Compound & Space group & Functional & Remark & Estimated band gap [eV] \\
\hline
K$_{24}$TaNb$_7$O$_{32}$ & R3m & ML-HSE06 & - & 4.76 \\
La2Ho3SbMo6O27 & P-1 & ML-HSE06 & 4f levels left out & 3.93 \\
ScAlSiO5 & Pbca & ML-DD-r2SCANH & - & 8.35 \\
SrBiCuSe3 & P1 & ML-G0W0 with spin-orbit coupling & - & 1.00 \\
AgGe2TeSe2 & Cmc21 & ML-HSE06 & - & 0.00 \\
Ge$_3$CO$_8$ & Ibam & ML-GW (G0W0@r2SCAN) & - & 6.19 \\
GeHf$_4$N$_3$ & P6$_3$/mmc & ML-HSE06 & - & 0.00 \\
Ni$_2$HgSe$_3$ & Cc & ML-HSEsol & - & 0.75 \\